The numbers that follow are not calculations or measurements: all are machine-learned estimates of what the specified method would give. Some random noise has been added.

The table lists the surrogate hybrid DFT (HSE06) interstitial trapping energy (energy before capture minus energy after, neutral charge states throughout) for an extra N atom between lattice sites trapped by a vacancy whose nearest neighbours include one Te in diamond cubic Si (Fd-3m) as about 4.0 eV.
Method: surrogate hybrid DFT (HSE06); property: E_bind (neutral pair from neutral constituents, positive if bound); structure: a Ru–Nb defect pair (Ru_i–Nb_Si) in zinc-blende SiGe (modeled as an ordered alloy); value: 1.5 eV.
Evaluating the binding energy (positive if they attract) (between neutral defects) for Na on Ge's site next to Si on Ge's site in diamond-cubic Ge (Fd-3m) with surrogate hybrid DFT (HSE06) gives about 0.1 eV.
The surrogate hybrid DFT (HSE06) prediction for the trapping energy (energy released when the neutral cluster binds one more neutral interstitial) of a single Nb interstitial held at a vacancy with three Ga on neighbouring lattice sites in diamond-cubic Ge (Fd-3m) is 2.5 eV.
In the surrogate hybrid DFT (HSE06) description of an interstitial Ti atom attached to a vacancy decorated with three Te on adjacent substitutional sites in Ge, the neutral-interstitial binding energy is about 1.7 eV.
The surrogate hybrid DFT (HSE06) number for the complex binding energy (isolated defects minus complex) for neutral defects of Fe on Si's site next to La on Si's site in diamond cubic Si (Fd-3m) is 2.4 eV.
Within surrogate hybrid DFT (HSE06), the binding energy (positive if they attract) (between neutral defects) for the O_Ge–Mnᵢ center in zincblende Si₀.₅Ge₀.₅ (F-43m, chemically ordered alloy) comes to 2.3 eV.
Property: binding energy (positive if they attract) (between neutral defects); system: interstitial Na next to interstitial Nb in zinc-blende SiGe (F-43m, an ordered alloy); surrogate hybrid DFT (HSE06) value: about 0.77 eV.
Q: What is the surrogate hybrid DFT (HSE06) binding energy of the added interstitial for the defect in Si-I made by adding the Au interstitial to the vacancy-centred Mg3V cluster (remark: all defects neutral)? A: 3.8 eV.
The surrogate hybrid DFT (HSE06) number for the pair binding energy (neutral pair from neutral constituents, positive means attraction) of Sn on Ge's site next to interstitial Ru in zinc-blende SiGe (F-43m, an ordered alloy) is about 0.3 eV.
